Estimated by a model fitted to DFT

polar orthorhombic HfO2, Nb substituting for Hf immediately neighbouring Sn substituting for Hf
functional: surrogate HSE06
remark: shallow levels aren't counted
thermodynamic charge transition level (0/-1) from the valence band: 4.54 eV

α-quartz SiO2, complex of substitutional K on the Si sublattice and a F_i interstitial
functional: ML-estimated HSE06
remark: shallow levels aren't counted
transition level above valence band (-2/-3): 4.4 eV

β-Ga2O3, nearest-neighbor pair of tantalum at a gallium site and scandium in place of one gallium atom
functional: ML-HSE06
remark: shallow levels aren't counted
transition level for +1/0 relative to the VBM: 3.82 eV

baddeleyite (ZrO2), O interstitial immediately neighbouring the Sr-on-Zr substitution
functional: ML-HSE06
remark: shallow levels aren't counted
transition level above valence band (-2/-4): 2.86 eV